ML estimates for real and hypothetical materials (not calculations).

| Formula | Space group | Theory | Result |
|---|---|---|---|
| GaTa2O4 | #47 | ML-r2SCAN+U | K0 130 GPa |
| CoZn2Si | P63/mmc | ML-r²SCAN | heat of formation -0.15 eV/atom |